RbCu3Se2 (No. 166) / ML-HSE / estimated VBM–CBM gap: 1.95 eV
MgCsS2 (No. 122), neutral vacancy on the Mg sublattice, Mg-rich / ML-r²SCAN / E_f: 4.96 eV
amorphous Al78C12Sb10 oxide / ML-r2SCAN+rVV10 (remark: a learned potential made the glass) / energy of formation from the elements: -2.87 eV/atom
1L GaTe supported on AuAl2 (111) / ML-r2SCAN+rVV10 / Wad (unrelaxed): 0.44 J m⁻²